crystal  symmetry  system  method  remark  valence band maximum below the vacuum level [eV]
MgAlO(BO$_{3}$)  Ccc2  (010) surface, from the bulk band edges  ML-DFT-r2SCAN  -  7.7
B2F7  P21/m  (10-3) surface, from the bulk band edges  ML-DFT-HSE06  -  12.0
calcium metaantimonate  P$\bar{3}$1m  (10$\bar{1}$1) surface, from the bulk band edges  ML-DFT-HSE06  -  8.9
TlTaO$_{3}$  P4/mbm  (100) surface, from the bulk band edges  ML-DFT-HSE06  -  5.8
C$_{20}$H$_{12}$Cd$_{3}$N$_{14}$S$_{6}$  P$\bar{1}$  (010) surface, from the bulk band edges  ML-r²SCAN+rVV10  -  6.4
Na$_{2}$ZnI$_{4}$  Pmn2$_{1}$  (110) surface, from the bulk band edges  ML-r²SCAN+rVV10  -  6.6
Ce$_{2}$ZrSe$_{5}$  Pnma  (100) surface, from the bulk band edges  ML-r²SCAN+rVV10  -  4.5
AgTmW$_{2}$O$_{8}$  P2/c  (211) surface, from the bulk band edges  ML-DFT-r2SCAN  4f levels left out  6.9
Ca2NbO3  P-3m1  (10-10) surface, from the bulk band edges  ML-DFT-HSE06  -  3.8
Ba2NiUO6  Fm-3m  (210) surface, from the bulk band edges  ML-r²SCAN+U  -  4.6
thorium(IV) nitride  R$\bar{3}$m  (0001) surface, from the bulk band edges  ML-DFT-r2SCAN  -  4.4
nickel orthoarsenate  P2  (001) surface, from the bulk band edges  ML-DFT-r2SCAN  -  6.6
Ga$_{2}$ZrO$_{5}$  Pnnm  (101) surface, from the bulk band edges  ML-DFT-r2SCAN  -  7.2
BiIn$_{3}$Te$_{6}$  Pnma  (010) surface, from the bulk band edges  ML-DFT-HSE06  -  5.2
Al$_{2}$SnO$_{4}$  Ama2  (120) surface, from the bulk band edges  ML-DFT-r2SCAN  -  6.8
Cs5K35Ag8Se8O16  C2/m  (20-1) surface, from the bulk band edges  ML-DFT-HSE06  -  2.9
chalcopyrite zinc germanium nitride  -  (101) surface, from the bulk band edges  ML-DFT-HSE06  -  6.7
Ti$_{3}$GeO$_{8}$  P$\bar{4}$3m  (310) surface, from the bulk band edges  ML-DFT-HSE06  -  8.6
Cu$_{3}$SiO$_{5}$  I$\bar{4}$2m  (001) surface, from the bulk band edges  ML-DFT-HSE06  -  7.3
Mg$_{6}$AlHg$_{3}$Te$_{7}$Se$_{3}$  P$\bar{1}$  (010) surface, from the bulk band edges  ML-r²SCAN+rVV10  -  5.3
Ba$_{3}$S$_{2}$B$_{6}$O$_{16}$  P$\bar{1}$  (10$\bar{1}$) surface, from the bulk band edges  ML-DFT-r2SCAN  -  6.1
chalcopyrite MgGeSb$_{2}$  -  (001) surface, from the bulk band edges  ML-r²SCAN+rVV10  -  4.8
La$_{4}$N$_{2}$S$_{3}$  C2/c  (001) surface, from the bulk band edges  ML-DFT-HSE06  -  5.5
O-form phosphorus(V) oxide  -  (110) surface, from the bulk band edges  ML-DFT-HSE06  -  11.9